Crystal & Space group & Theory & Result \\
\hline
Sr3IrAs4O15 & #69 & ML-DFT (r2SCAN) & mh* 5.9 m_e \\
K2Ni9Mo3Se9 & #14 & ML-r²SCAN+rVV10 & mh* 2.35 m_e \\
BaB2Te6 & #64 & ML-DFT (r2SCAN) & mh* 0.66 m_e \\
C2HNa5N4 & #130 & ML-r²SCAN+rVV10 & mh* 4.9 m_e \\
Na2AgGaI4 & #10 & ML-r²SCAN+rVV10 & mh* 0.86 m_e \\
Al4Ga6Sb5As2P3 & Pca21 & ML-r²SCAN, without spin-orbit coupling, averaged at 300 K, over all directions & direction-averaged hole mass 0.35 m_e \\
LiAlSi2N4 & #61 & ML-DFT (r2SCAN) & mh* 2.29 m_e \\
Rb5Ag10As2P3Se20 & #71 & ML-r²SCAN+rVV10 & mh* 0.90 m_e \\